Machine-learning estimates for real and hypothetical materials (not simulated directly)

1. AuOF (R3̄, #148), C-for-O substitution: ML-DD-RSH-CAM (remark: further charges may be stable) (+/0) CTL above the VBM 2.00 eV
2. (100) V₃AlO surface (P4̄m2, #115): ML-DFT (PBEsol) surface energy 1.99 J/m²
3. Mg₈CrAl₂ (Immm, #71): ML-r2SCAN meta-GGA predicted energy gap 0.00 eV
4. amorphous Si₀.₁₄₆C₀.₂₅N₀.₆₀₄:H (52 at.% H, 2.229 g/cm3): ML-r²SCAN+rVV10 (remark: a learned potential made the glass) elastic modulus 129 GPa
5. β-In0.5Ga1.5O3/β-Al0.75In0.5Ga0.75O3 on β-Ga2O3(001): an ML model of a dielectric-dependent hybrid + SOC (remark: this method failed a lab check) VBO (β-In₀.₅Ga₁.₅O₃ − β-Al₀.₇₅In₀.₅Ga₀.₇₅O₃) 0.03 eV
6. (110) Na₈Sr₈FeNiRh₄ surface (P1̄, #2): an ML model of the study of adsorption in HSE06 (starting from r²SCAN's structures) energy of hydrogen adsorption with the Heyd–Scuseria–Ernzerhof (HSE06) functional -0.64 eV
7. Ac(OH)₃ (P6₃/m, #176): ML-r2SCAN meta-GGA effective hole mass 1.35 mₑ
8. ScTa₆BiCl₆O₆ (Cmcm, #63): ML-r2SCAN meta-GGA static dielectric constant 11.1
9. amorphous Si37Al34Fe17Ca12 oxide: ML-r²SCAN+rVV10 (remark: a learned potential made the glass) elastic modulus 84 GPa
10. P2/c GdTaO₄(010) with a R3̄ In₆WO₁₂(0001) overlayer: ML-r²SCAN+rVV10 (remark: this method failed a lab check) work of separation 1.33 J/m²
11. V₁₂Co₉Ni₆W (P4/mmm, #123): ML-r2SCAN meta-GGA E_f -0.12 eV/atom
12. CaPd₆Bi₄ (P6̄m2, #187): ML-r2SCAN meta-GGA E_f -0.37 eV/atom
13. single-layer α-In₂Se₃ (tetrahedral In down) on a TaS₂ electrode: ML-r²SCAN+rVV10 with HSE06 band edges (remark: this method failed a lab check) electron barrier height 1.38 eV
14. Ba₃Ta₂O₈ (R3̄m, #166): ML-GW (G0W0@r²SCAN) predicted energy gap 6.86 eV
15. Au₅GaSi (P6̄2c, #190): ML-r2SCAN meta-GGA plasma energy 5.51 eV
16. amorphous HfO₂–crystalline HfAlC₂ interface: ML-r2SCAN meta-GGA (remark: a learned potential made the glass; this method failed a lab check) effective work function of the metal on the dielectric 3.63 eV
17. Mg₅Zn₃O₈ (P4/mmm, #123): ML-r2SCAN meta-GGA elastic shear modulus 109 GPa
18. Zn₁₂Cr₃AgRu₂ (F4̄3m, #216): ML-HSE06 hybrid DFT predicted energy gap 0.00 eV
19. H-doped hcp-Co at 900 K: ML-r2SCAN meta-GGA segregation free energy at grain boundaries (ΔF_seg) -0.16 eV
20. Ni-B-W glass (24 at.% B and 13 at.% W, balance Ni): ML-r2SCAN meta-GGA (remark: a learned potential made the glass; the modulus is about 15% above a fully relaxed glass's) elastic modulus 166 GPa
21. strontium sulfate (Pnma, #62), N-for-O substitution: ML-r²SCAN with HSE06 band edges (remark: further charges may be stable) (0/−) CTL above the VBM 2.73 eV
22. ReSi₂O₃(VO₄)₃ (P1̄, #2): ML-r2SCAN meta-GGA electron effective mass m* 5.4 mₑ
23. In₁₃As₇P₃N₃ (Pmn2₁, #31): ML-r²SCAN+rVV10 predicted energy gap 0.00 eV
24. GaN with an amorphous Mg₀.₈Hf₀.₂O₁.₂ overlayer: ML-r²SCAN with hybrid band edges (remark: a learned potential made the glass; this method failed a lab check) conduction band offset (Mg₀.₈Hf₀.₂O₁.₂ relative to GaN) 1.24 eV